Formula; Symmetry; Functional; Effective mass of electrons along the crystallographic c axis [m_0]
orthorhombic ZnBa3As4; #62; ML-r2SCAN+rVV10; 1.39
K4Ti3S14; C2/c; ML-DFT (r2SCAN); 2.46
orthorhombic MgCrAsO4; #63; ML-DFT (r2SCAN); 1.01
tetragonal TaCs2OCl5; #107; ML-r2SCAN+rVV10; 3.5
monoclinic MoP2O7; #4; ML-DFT (r2SCAN); 5.0
Hf6ZrTiS16; R-3m; ML-r2SCAN+rVV10; 2.12
triclinic BiHg2Cs3Se6; #1; ML-r2SCAN+rVV10; 0.85
orthorhombic SnK4Te2S2; #62; ML-r2SCAN+rVV10; 0.54
trigonal PdTl6F8; #162; ML-DFT (r2SCAN); 1.49
PuBr2Cl2; Cmmm; ML-r2SCAN+rVV10; 5.3
tetragonal LaRb2OCl5; #107; ML-r2SCAN+U+rVV10; 13.5
orthorhombic Sr16BaBr4F30; #58; ML-DFT (r2SCAN); 0.57
trigonal VCr2Ba4S9; #150; ML-DFT (r2SCAN); 2.00
NaBS2O8; Ama2; ML-DFT (r2SCAN); 0.62
rhombohedral AcKN2H2; #166; ML-DFT (r2SCAN); 0.45
monoclinic Ca2Fr3Cl7; #5; ML-r2SCAN+rVV10; 0.41
rhombohedral BiLa3K4O8; #166; ML-DFT (r2SCAN); 1.93
trigonal La2O3; #164; ML-DFT (r2SCAN); 1.42
scheelite-type ReKO4; -; ML-DFT (r2SCAN); 4.9
orthorhombic ZnTl2LiF5; #71; ML-DFT (r2SCAN); 0.83
triclinic Mn3Na6Ge3Te8Se4; #2; ML-r2SCAN+rVV10; 1.16
orthorhombic Tl2Mn4O10; #58; ML-DFT (r2SCAN); 0.82
tetragonal PtRb2H2; #139; ML-r2SCAN+rVV10; 0.69
tetragonal Cu3Ba2SF7; #141; ML-DFT (r2SCAN); 8.8
K2OsBr4Cl2; C2/m; ML-r2SCAN+rVV10; 6.6
Ni2ScPO6; R3; ML-r2SCAN+U; 11.2
rhombohedral Sr2AgLiF6; #148; ML-DFT (r2SCAN); 0.65
monoclinic NaCaAlF6·H2O; #14; ML-DFT (r2SCAN); 0.55
trigonal AlAcTeO6; #163; ML-DFT (r2SCAN); 0.62
trigonal PdGdSbO6; #149; ML-DFT (r2SCAN); 3.1
trigonal AgLiTeF6; #149; ML-r2SCAN+rVV10; 1.02
tetragonal Ca2MgF6; #136; ML-DFT (r2SCAN); 0.57